Estimates, from a fitted model

Columns: ML-estimated refractive index; ML-estimated forbidden gap [eV]; ML-estimated thermal conductivity κ [W/(m K)]
K3La(AlO3)2: 1.7 5.4 1.68
trigonal Na3LuP2O8 (P-3): 1.6 6.9 1.99
Na0.7Ag0.3CNO: 1.6 3.8 1.45